Estimates for ideal, clean interfaces

RuB₂(001)/TiSi₂(001) (Fddd) was studied in ML-predicted r²SCAN+rVV10, where its work of separation equals 3.97 J m⁻².

Within ML-predicted r²SCAN+rVV10, Cmcm YGe3(010) on R3m ZrCl2(0001) (remark: this method failed a lab check: work of separation) is found to have a work of separation of 0.63 J m⁻².

MgAu(100)/CuInSe₂(110) was studied in ML-predicted r²SCAN+rVV10 (remark: this method failed a lab check: work of separation), where its work of separation equals 1.31 J m⁻².

Within ML-predicted r²SCAN+rVV10, La(111)/B-terminated ReB₂(0001) (remark: this method has passed no lab check, and failed one on pairs that react) is found to have a work of separation of 3.51 J m⁻².

Within ML-predicted r²SCAN+rVV10, Ra(100)/TaRuSb(110) (remark: this method failed a lab check: work of separation) is found to have a work of separation of 1.33 J m⁻².

SiO₂(110) (I-42d)/HfGeTe₄(010) was studied in ML-predicted r²SCAN+rVV10, where its work of separation equals 0.31 J m⁻².

CuPd(110) on TiAl-ended Ti3AlN(001) (antiperovskite structure) was studied in ML-predicted r²SCAN+rVV10 (remark: this method has passed no lab check, and failed one on pairs that react), where its work of separation equals 3.81 J m⁻².

TmAu(110)/Ti₂Se(100) was studied in ML-predicted r²SCAN+rVV10, where its work of separation equals 2.65 J m⁻².

Ti₉Se₂(100)/Sr₂NI(0001) was studied in ML-predicted r²SCAN+rVV10 (remark: this method failed a lab check: work of separation), where its work of separation equals 0.75 J m⁻².

Re(10-10)/TmIn₃(110) was studied in ML-predicted r²SCAN+rVV10, where its work of separation equals 3.24 J m⁻².

IrO₂(101)/NiGe(001) was studied in ML-predicted r²SCAN+rVV10, where its work of separation equals 2.05 J m⁻².

LaSe(100)/YPd₃(100) was studied in ML-predicted r²SCAN+rVV10, where its work of separation equals 2.49 J m⁻².